Machine-learning estimates, not calculations

{"compound": "alpha-Al2O3", "space_group": "R-3c", "system": "Be–Zr complex (Be_Al–Zr_Al)", "method": "estimated HSE06", "remark": "shallow levels aren't counted", "transition level above valence band (0/-1) [eV]": 6.58}
{"compound": "baddeleyite (ZrO2)", "system": "C interstitial next to a vanadium interstitial", "method": "surrogate HSE06", "remark": "shallow levels aren't counted", "transition level below conduction band (-2/-3) [eV]": 0.12}
{"compound": "rutile TiO2", "system": "Sn–Mn complex (Sn_Ti–Mn_i)", "method": "ML-estimated HSE06", "binding energy (positive if they attract) (Fermi level at the host's own trapped hole's level) [eV]": 0.03}
{"compound": "HfO2", "space_group": "Pca21", "system": "La on Hf's site next to interstitial O", "method": "estimated HSE06", "remark": "shallow levels aren't counted", "transition level below conduction band (+2/+1) [eV]": 5.47}
{"compound": "GaAs", "system": "As–Na complex (As_Ga–Na_i)", "method": "ML-predicted HSE06", "binding energy (positive if they attract) (As_Ga(+1) + Na_i(+1) → As_Ga–Na_i(+2)) [eV]": -0.27}
{"compound": "diamond (C)", "system": "O–Fe complex (O_C–Fe_i)", "method": "surrogate HSE06", "binding energy (positive if they attract) (O_C(0) + Fe_i(0) → O_C–Fe_i(0)) [eV]": 4.48}
{"compound": "low quartz (SiO2)", "system": "Cu–N complex (Cu_i–N_i)", "method": "surrogate HSE06", "binding energy (positive if they attract) (Cu_i(+1) + N_i(-1) → Cu_i–N_i(0)) [eV]": 2.11}
{"compound": "tetragonal SrTiO3", "system": "Ba–W complex (Ba_Sr–W_Sr)", "method": "ML-HSE06", "binding energy (positive if they attract) (Ba_Sr(0) + W_Sr(+4) → Ba_Sr–W_Sr(+4)) [eV]": 0.02}
{"compound": "ZnO", "system": "diffusion of Zn-site As via Zn vacancies, charge state -1", "method": "estimated HSE06", "migration barrier [eV]": 1.87}
{"compound": "rhombohedral LaAlO3", "space_group": "R-3c", "system": "Ti on Al's site next to interstitial H", "method": "ML-HSE06", "binding energy (positive if they attract) (between neutral defects) [eV]": 1.71}
{"compound": "HfZrO4", "space_group": "Pc", "system": "Mg on Hf's site next to a vacancy of Zr, an ordered alloy", "method": "ML-HSE06", "binding energy (positive if they attract) (Mg_Hf(0) + v_Zr(0) → Mg_Hf–v_Zr(0)) [eV]": 1.54}
{"compound": "wurtzite AlN", "space_group": "P63mc", "system": "interstitial Li next to interstitial N", "method": "surrogate HSE06", "binding energy (positive if they attract) (Fermi level at mid-gap) [eV]": 1.37}
{"compound": "GaSb", "system": "F diffusing interstitially, charge state -1", "method": "estimated HSE06", "migration barrier [eV]": 0.92}
{"compound": "Si", "system": "diffusion of Si-site Li via Si vacancies, charge state 0", "method": "ML-estimated r²SCAN", "migration barrier [eV]": 1.52}
{"compound": "BN", "space_group": "F-43m", "system": "C–Fe complex (C_B–Fe_i)", "method": "estimated HSE06", "remark": "shallow levels aren't counted", "transition level below conduction band (+3/+2) [eV]": 5.11}
{"compound": "alpha-CaF2", "system": "Ga–Li complex (Ga_F–Li_i)", "method": "ML-estimated HSE06", "binding energy (positive if they attract) (between neutral defects) [eV]": 4.61}
{"compound": "AlAs", "system": "diffusion of Al-site Sr via Al vacancies, charge state -4", "method": "estimated HSE06", "migration barrier [eV]": 2.4}
{"compound": "BeO", "space_group": "P6_3mc", "system": "Ge diffusing interstitially, wurtzite, charge state 0", "method": "estimated r²SCAN", "migration barrier [eV]": 1.04}
{"compound": "HfSiO4", "space_group": "I4_1/amd", "system": "Nb–Ta complex (Nb_Hf–Ta_Si)", "method": "surrogate HSE06", "binding energy (positive if they attract) (Nb_Hf(-2) + Ta_Si(-1) → Nb_Hf–Ta_Si(-3)) [eV]": 0.8}
{"compound": "YF3", "space_group": "Pnma", "system": "Ga diffusing interstitially, orthorhombic, charge state +3", "method": "estimated r²SCAN", "migration barrier [eV]": 1.58}
{"compound": "beta-Si3N4", "system": "As–Se complex (As_Si–Se_N)", "method": "ML-estimated HSE06", "binding energy (positive if they attract) (As_Si(+1) + Se_N(+1) → As_Si–Se_N(+2)) [eV]": -0.65}
{"compound": "4H-SiC", "system": "F–Cr complex (F_C–Cr_i)", "method": "surrogate HSE06", "binding energy (positive if they attract) (F_C(+1) + Cr_i(0) → F_C–Cr_i(+1)) [eV]": 1.97}
{"compound": "WSe2", "space_group": "P63/mmc", "system": "Ga migration by the interstitial mechanism, bulk 2H, charge +1", "method": "ML-r²SCAN", "migration barrier [eV]": 1.39}
{"compound": "GaN", "system": "Ba–Cr complex (Ba_Ga–Cr_i)", "method": "surrogate HSE06", "remark": "shallow levels aren't counted", "transition level above valence band (+2/+1) [eV]": 1.02}